1. non-crystalline Al/Si-doped HfO2 (5 cation % Al and 3 cation % Si): ML-r2SCAN+rVV10 (remark: a learned potential made the glass) density ρ 9.07 g/cm³
2. tetragonal CdGeAs2(101)/monoclinic HfS3(001): ML-r2SCAN+rVV10 (remark: this method failed a lab check) work per unit area to separate the interface into two free surfaces 0.22 J/m²
3. Ba2MgO2Cl2 (#139): ML-DFT-r2SCAN shear modulus 30.1 GPa
4. Tl2TcI2Br4 (#12): ML-r2SCAN+rVV10 conduction-band effective mass 1.77 m₀
5. Zn2NiRu3O9 (#1): ML-r2SCAN+U shear modulus 70 GPa
6. VSe4 (#223): ML-DFT-r2SCAN (remark: without LO-TO splitting) highest optical phonon frequency at Γ 269 1/cm
7. MgVB4 (#71), (103)-oriented surface: ML-DFT-PBEsol surface formation energy 2.66 J/m²
8. AlN (Fm-3m), Si on N's site: ML-DFT-HSE06 (remark: further charges may be stable) ε(1−/0) − E_v 2.46 eV